Estimates for ideal, clean interfaces

crystal & theory & remark & W_sep [J/m2] \\
\hline
β-Co(100)/trigonal V6C5(0001) interface & ML-r²SCAN+rVV10 & - & 5.41 \\
orthorhombic GeAsSe(001)/cubic SrSe(100) interface & ML-r²SCAN+rVV10 & - & 0.3 \\
cubic CoAl(100)/cubic K2SnCl6(100) interface & ML-r²SCAN+rVV10 & this method failed a lab check: work of separation & 0.57 \\
M-LiTa3O8(010)/orthorhombic SrCaSi(100) interface & ML-r²SCAN+rVV10 & - & 1.58 \\
cubic YZn(100)/bcc Cs(100) interface & ML-r²SCAN+rVV10 & - & 0.7 \\
orthorhombic Pd2B(101)/t-ZrO2(100) interface & ML-r²SCAN+rVV10 & this method failed a lab check: work of separation & 1.14 \\
I4/mcm Mo5Si3(101) on P4/mbm Hf3Si2(110) & ML-r²SCAN+rVV10 & - & 4.84 \\
cubic LiBr(110)/cubic La2O3(110) interface & ML-r²SCAN+rVV10 & - & 0.93 \\
hexagonal Mo2GaC(10-12)/tetragonal Nb5Te4(110) interface & ML-r²SCAN+rVV10 & - & 1.44 \\
hexagonal LiPd(0001)/cubic ZrO2(110) interface & ML-r²SCAN+rVV10 & this method failed a lab check: work of separation & 1.48 \\
trigonal BaMg2Sb2(0001)/cubic PbS(111) interface & ML-r²SCAN+rVV10 & - & 0.57 \\
cubic ZrRu(100)/zircon-type HfSiO4(110) interface & ML-r²SCAN+rVV10 & this method failed a lab check: work of separation & 2.03 \\
cubic PdCu3(100)/tetragonal WO3(001) interface & ML-r²SCAN+rVV10 & this method failed a lab check: work of separation & 1.09 \\
face-centered cubic Pb(111)/D03 LaMg3(110) interface & ML-r²SCAN+rVV10 & - & 1.49 \\
I-42d CdSnP2(100) on Fm-3m BaO(100) & ML-r²SCAN+rVV10 & - & 0.32 \\
I4/mcm W5Si3(110) on P63/mmc Dy(0001) & ML-r²SCAN+rVV10 & - & 3.73 \\